Surrogate-model predictions

At the ML-r2SCAN+rVV10 level, the cubic ZnSe(100)/monoclinic Bi2In4S9(100) interface shows a W_sep of 0.4 J/m^2.